# Neural-network predictions

Compound & Space group & Theory & Highest plasma frequency [eV] \\
\hline
HfZr2Pt2 & P4/mbm & ML-DFT (r2SCAN) & 3.61 \\
BaRhBeGe2 & P21/m & ML-DFT (r2SCAN) & 4.27 \\
TbIr4Si4 & P42/n & ML-DFT (r2SCAN) & 3.27 \\
Y2ScP2 & P4/mbm & ML-DFT (r2SCAN) & 2.39 \\
YPt3Ge & I4mm & ML-DFT (r2SCAN) & 4.31 \\
La2Ba4InSb3 & P-4m2 & ML-DFT (r2SCAN) & 1.60 \\
Ca6InGa2Si3Tc5 & Fmmm & ML-DFT (r2SCAN) & 3.38 \\
MnAg2Zn8 & Immm & ML-DFT (r2SCAN) & 5.63 \\
Mn3Pt2RhP3 & Amm2 & ML-DFT (r2SCAN) & 2.44 \\
Ca6TiAl2Sn6 & Pm & ML-DFT (r2SCAN) & 2.29 \\
MgCuAuGe2 & I-4m2 & ML-DFT (r2SCAN) & 6.46 \\
Fe5Ni6Al & Immm & ML-DFT (r2SCAN) & 6.03 \\
LuMoGe & I41/acd & ML-DFT (r2SCAN) & 3.88 \\
Cu2Ta3TeS6 & Amm2 & ML-DFT (r2SCAN) & 2.63 \\
Ca6Ta9Mo5 & P4/mmm & ML-DFT (r2SCAN) & 3.36 \\
HfPd2Sn2 & P4/nmm & ML-DFT (r2SCAN) & 4.16 \\
MoCrAl & I4mm & ML-DFT (r2SCAN) & 2.51 \\
Co7Ru7RhW & I41/acd & ML-DFT (r2SCAN) & 3.55 \\
Y3Zn4Al4 & Immm & ML-DFT (r2SCAN) & 4.66 \\
HgSbN & Cm & ML-r2SCAN+rVV10 & 4.48 \\
Ta9Co10Ir9Au6 & Pmm2 & ML-DFT (r2SCAN) & 3.01 \\
Au4Zn4Sn & I4/m & ML-DFT (r2SCAN) & 7.31 \\
Ta2NbN4 & I4/mmm & ML-r2SCAN+rVV10 & 6.89 \\
ZrAgZn & P-6m2 & ML-DFT (r2SCAN) & 6.65 \\
FePd6Sb & P4/mmm & ML-DFT (r2SCAN) & 2.65 \\
Rh3PdSb2 & P-4m2 & ML-DFT (r2SCAN) & 4.38 \\
Zr6BiSe2 & Amm2 & ML-DFT (r2SCAN) & 2.53 \\
Y8Cr3Ni2Ir11 & P3m1 & ML-DFT (r2SCAN) & 2.17 \\
Ir7In3 & C2/m & ML-DFT (r2SCAN) & 3.90 \\
Ba8Pt2Au & C2/m & ML-DFT (r2SCAN) & 1.98 \\
Ti3Co2Si3 & Cmcm & ML-DFT (r2SCAN) & 2.92 \\
YPtP & P21/c & ML-DFT (r2SCAN) & 2.58 \\